## Mg₂Mn₂V₂SiO₁₀ (P312)
ML-hybrid DFT (HSE06) results
optical dielectric constant: 4.17

## C₆H₁₂O₂ (P-1), F_O defect
ML-hybrid DFT (HSE06) results
remark: further charges may be stable
donor level (+/0) above Ev: 2.65 eV

## Nb3Au2 on c-BN(110)
ML-DFT (r2SCAN) results
interfacial energy: 3.56 J/m2

## GaPt₃Sc₂O₆ (P6₃/mcm)
ML-hybrid DFT (HSE06) results
estimated bandgap energy: 0.00 eV

## face-centered cubic Rh(100) deposited on tetragonal Ba₄As₂O(001)
ML-r2SCAN+rVV10 results
remark: this method failed a lab check
work per unit area to separate the interface into two free surfaces: 1.80 J/m2

## film of CaAl₂ on GaAs(110)
ML-DFT (r2SCAN) results
interfacial energy: -0.19 J/m2

## amorphous Si67La19Mg14 oxide
ML-DFT (r2SCAN) results
remark: a learned potential made the glass
E_form: -3.08 eV/atom

## R-3m B13C2(01-12) on F-43m SiGe(110)
ML-r2SCAN+rVV10 results
remark: this method failed a lab check
work per unit area to separate the interface into two free surfaces: 3.20 J/m2

## TaAs₇H₂ (C2/m)
ML-DFT (PBEsol) results
B0: 25.5 GPa

## Cr(100)–1L-Sb₂Te₃ interface
ML-r2SCAN+rVV10 with HSE06 band edges results
remark: this method failed a lab check
n-type Schottky barrier: -0.13 eV

## RhAu₅ (P321)
ML-DFT (r2SCAN) results
B0: 166 GPa

## K₂Zn₃Se₄(100) slab (P-4m2)
ML-r2SCAN+rVV10 results
surface energy γ: 0.48 J/m2

## Ca₄Be₂O₉ (P-1)
ML-r2SCAN+rVV10 results
estimated bandgap energy: 3.88 eV

## CaDy₃Mn₄O₁₀ (Cm)
ML-r2SCAN+U results
average electron effective mass: 2.06 m_0

## Sr2Pt2Ag (Immm), (011) surface
ML-DFT (r2SCAN) results
E_vac − EF: 3.00 eV

## film of TiAl₂ on α-Ga₂O₃(0001)
ML-r2SCAN with HSE06 band edges results
remark: this method failed a lab check
n-type Schottky barrier: -0.04 eV

## Ac4NbTa3 (R-3m)
ML-DFT (r2SCAN) results
B0: 48.2 GPa

## Ta₂O₅-SiO₂-HfO₂ glass (molar ratio 34.2:37.6:28.2)
ML-r2SCAN+rVV10 results
remark: a learned potential made the glass
mass per unit volume: 6.33 g/cm^3

## Sr₂ZnS₃ (Pnma)
ML-DFT (r2SCAN) results
optical dielectric constant: 4.88

## Ce(001) on SnO2(101) (rutile structure)
ML-r2SCAN+rVV10 with HSE06 band edges results
n-type Schottky barrier: -0.47 eV

## Rh(110)–1L-GaTe interface
ML-r2SCAN+rVV10 with HSE06 band edges results
remark: this method failed a lab check
n-type Schottky barrier: 0.86 eV

## Ni(001) on Mo2N(001) (anti-anatase structure)
ML-r2SCAN+rVV10 results
remark: this method failed a lab check
reversible work per unit area to separate the interface into two free surfaces: 3.95 J/m2

## tetragonal MgF₂(100) contacted by hexagonal TaB₂(10-11)
ML-r2SCAN+rVV10 with HSE06 band edges results
remark: this method failed a lab check
n-type Schottky barrier: 2.48 eV

## C₂₄H₂₀Cl₂O₂ (Pm)
ML-DFT (r2SCAN) results
average electron effective mass: 5.1 m_0